ML estimates for known or invented materials

[ML-r²SCAN+rVV10] Sr₆As₉Pd₁₆Rh (Pmma): solar absorptivity of the opaque material = 46.4 %